Machine-learning estimates, not calculations

Q: What does ML-predicted HSE06 give for Li on Hf's site next to interstitial Li in monoclinic HfO2 (remark: shallow levels aren't counted)?
A: The +1/0 thermodynamic level (from VBM) is 0.76 eV.